Calculated results with some random noise added

According to approximate hybrid DFT (HSE06), Hf on Ga's site next to a vacancy of Ga in beta-Ga2O3 [C2/m] (remark: the host may rearrange around Hf_Ga–v_Ga(+1); Hf_Ga–v_Ga can rearrange into a lower defect) has a transition level above valence band (+1/0) of 0.92 eV. At the approximate hybrid DFT (HSE06) level, Li on Ga's site next to Sc on Ga's site in wurtzite GaN [P63mc] shows a transition level above valence band (+1/0) of -0.39 eV. At the approximate hybrid DFT (HSE06) level, a N-for-O substitution next to a Ti-for-Hf substitution in ordered Hf0.5Zr0.5O2 [Pc] (ordered alloy phase) shows a transition level above valence band (+1/-1) of 2.61 eV. At the approximate hybrid DFT (HSE06) level, a substitutional Au atom next to interstitial Fe in diamond cubic elemental silicon shows a transition level above valence band (0/-1) of 0.35 eV.